Machine-learning estimates, not calculations

[estimated r²SCAN+rVV10] LaPd3(111) (Pm-3m) on top of Ba3As2O8(0001) (R-3m) (remark: this method failed a lab check: work of separation): work per unit area to separate the interface into two free surfaces = 1.2 J/m2
[estimated r²SCAN+rVV10] In(101) (I4/mmm) on top of Cu2O(111) (Pn-3m) (remark: this method failed a lab check: work of separation): work per unit area to separate the interface into two free surfaces = 1.4 J/m2